Fe3AgAl (R3m), (01-12) surface by ML-r2SCAN => surface energy 1.81 J/m²
film of FeGa3(001) on ZnSe(100), lattice match 2 by ML-r2SCAN+rVV10 with HSE06 band edges => valence offset (film less substrate) 0.83 eV
Nb3Ga on N-terminated diamond(110) by ML-r2SCAN => interface energy 4.68 J/m²
Pd (Fm-3m), dilute Ni solute by ML-r2SCAN => heat of solution from its element 0.03 eV
K6Ca3TeSe7O19 (C2/c) by ML-r2SCAN+U => hole mass 10.8 m_e
CoRh7 (P-6m2), rhodium vacancy (V_Rh) diffusion, path: the easiest by ML-r2SCAN on a learned potential's paths => migration barrier 1.61 eV
C solute in Pd at 800 K by ML-r2SCAN => free energy of segregation to grain boundaries -0.22 eV
Pm-3m NdB6(111) on P-6m2 NbSb(10-10) by ML-r2SCAN+rVV10 (remark: this method failed a lab check) => work of separation 1.11 J/m²
amorphous Co46Y33Hf21 oxide by ML-r2SCAN with HSE06's shift (remark: a learned potential made the glass; this method failed a lab check) => estimated Tauc gap 4.14 eV
Sm6WO12 (R-3) by ML-r2SCAN => mean linear thermal expansion at 300 K 8.1 ppm/K
MnVZn9Cu15Ge2Ru4 (I-4) by ML-r2SCAN => shear modulus 54 GPa
ErPtCu4 (R3m) by ML-r2SCAN => energy of formation -0.42 eV per atom